amorphous Ti₀.₆₁Hf₀.₂₅Al₀.₁₄O₁.₉₃; ML-r2SCAN+rVV10 (remark: a learned potential made the glass); energy of formation: -3.41 eV per atom
amorphous In₀.₂Te₀.₇₄Se₀.₀₆; ML-r2SCAN+rVV10 (remark: a learned potential made the glass); energy of formation: -0.12 eV per atom
amorphous Si42Ba29Pb29 oxide; ML-r2SCAN+rVV10 (remark: a learned potential made the glass); energy of formation: -2.70 eV per atom
amorphous Ta₀.₅₆Y₀.₃Hf₀.₁₄O₂.₁₃; ML-r2SCAN+rVV10 (remark: a learned potential made the glass); energy of formation: -3.38 eV per atom
amorphous As₀.₄₉Te₀.₂₅Se₀.₂₆; ML-r2SCAN+rVV10 (remark: a learned potential made the glass); energy of formation: 0.06 eV per atom
amorphous SiBOxNy (Si:B = 55:45, O:N = 95:5); ML-r2SCAN+rVV10 (remark: a learned potential made the glass); energy of formation: -2.68 eV per atom
amorphous Mg₀.₈Hf₀.₂O₁.₂; ML-r2SCAN+rVV10 (remark: a learned potential made the glass); energy of formation: -3.10 eV per atom
amorphous Ge51C19H19Ca11 at 2.580 g/cm³; ML-r2SCAN+rVV10 (remark: a learned potential made the glass); energy of formation: 0.10 eV per atom
amorphous Si55Sr31Zr14 oxynitride with 28% N; ML-r2SCAN+rVV10 (remark: a learned potential made the glass); energy of formation: -2.66 eV per atom
amorphous As₀.₃Te₀.₅₃S₀.₁₇; ML-r2SCAN+rVV10 (remark: a learned potential made the glass); energy of formation: 0.08 eV per atom
amorphous Si₀.₅₇Ti₀.₂Ca₀.₁₅B₀.₀₈O₁.₈₁; ML-r2SCAN+rVV10 (remark: a learned potential made the glass); energy of formation: -3.06 eV per atom
amorphous Zn48In30Sn22 oxide; ML-r2SCAN+rVV10 (remark: a learned potential made the glass); energy of formation: -1.68 eV per atom
amorphous Ge₀.₂₄Sb₀.₁₇Te₀.₂₉Se₀.₃; ML-r2SCAN+rVV10 (remark: a learned potential made the glass); energy of formation: -0.07 eV per atom
amorphous Ag₀.₃₁Ga₀.₂₂Se₀.₄₇; ML-r2SCAN+rVV10 (remark: a learned potential made the glass); energy of formation: -0.35 eV per atom
amorphous Ti₀.₈₄Y₀.₁₆O₁.₉₂; ML-r2SCAN+rVV10 (remark: a learned potential made the glass); energy of formation: -3.42 eV per atom
amorphous In₀.₉₆Hf₀.₀₄O₁.₅₂; ML-r2SCAN+rVV10 (remark: a learned potential made the glass); energy of formation: -1.87 eV per atom
amorphous SiAlCaOxNy (Si:Al:Ca = 50:37:13, O:N = 54:46); ML-r2SCAN+rVV10 (remark: a learned potential made the glass); energy of formation: -2.21 eV per atom
amorphous Ge₀.₄₈Sb₀.₁₃Te₀.₃₉; ML-r2SCAN+rVV10 (remark: a learned potential made the glass); energy of formation: 0.10 eV per atom
amorphous As₀.₁₃Te₀.₅₅S₀.₃₂; ML-r2SCAN+rVV10 (remark: a learned potential made the glass); energy of formation: 0.09 eV per atom
amorphous Hf₀.₄₂Al₀.₄₁Ge₀.₁₇O₁.₇₉₅; ML-r2SCAN+rVV10 (remark: a learned potential made the glass); energy of formation: -3.17 eV per atom
amorphous Ge₀.₄₂Se₀.₁₉S₀.₃₉; ML-r2SCAN+rVV10 (remark: a learned potential made the glass); energy of formation: -0.20 eV per atom
amorphous Fe72Zr20Co8; ML-DFT (r2SCAN) (remark: a learned potential made the glass); energy of formation: 0.04 eV per atom
aluminum-silver-selenium-sulfur glass (25 at.% Al, 14 at.% Ag, 42 at.% Se and 19 at.% S); ML-r2SCAN+rVV10 (remark: a learned potential made the glass); energy of formation: -0.66 eV per atom
amorphous Al₀.₄₄Ge₀.₂₄Ti₀.₁₉B₀.₁₃O₁.₇₁₅; ML-r2SCAN+rVV10 (remark: a learned potential made the glass); energy of formation: -2.74 eV per atom